Ru₆WGe in P-6m2 was studied in ML-DFT-r2SCAN, where its magnetisation equals 0.05 T.
PN₄H₈I in P3 was studied in ML-DFT-r2SCAN, where its longitudinal sound speed equals 3.0 km/s.